Surrogate-model predictions

Compound	Functional	Remark	Work of separation per unit area [J m⁻²]
TmIn3 (100)/AlO2H (100) junction	surrogate r2SCAN+rVV10	this method failed a lab check: work of separation	0.81